Compound & Symmetry & Functional & Wavenumber ν̃ of the most intense IR line [cm⁻¹] \\
\hline
Cs$_{3}$Mg$_{2}$SbO$_{6}$ & C2 & ML-r2SCAN & 479 \\
Pb$_{2}$Cu$_{3}$O$_{5}$ & Cmmm & ML-PBEsol+U & 387 \\
LuY$_{7}$O$_{12}$ & I2$_{1}$2$_{1}$2$_{1}$ & ML-r2SCAN & 335 \\
SrPdTeO$_{6}$ & P312 & ML-r2SCAN & 519 \\
Be$_{3}$Se$_{2}$S & Pm & ML-r2SCAN & 510 \\
Sr$_{3}$MgPtS$_{6}$ & R$\bar{3}$c & ML-r2SCAN & 268 \\
EuCrCl$_{4}$ & I4/mcm & ML-r2SCAN+U and HSE06 & 273 \\
Li$_{2}$TeSeO$_{2}$ & Cc & ML-r2SCAN+rVV10 and r2SCAN & 598 \\
Ge$_{2}$MgPtO$_{6}$ & Fd$\bar{3}$m & ML-r2SCAN & 550 \\
InPtNbO6 & P-31c & ML-r2SCAN & 511 \\
Ba2Co2Cu2SiO10 & R-3 & ML-r2SCAN & 625 \\
Mn$_{2}$As$_{3}$Se$_{3}$S$_{12}$O$_{2}$ & P2$_{1}$/c & ML-r2SCAN+U and HSE06 & 567 \\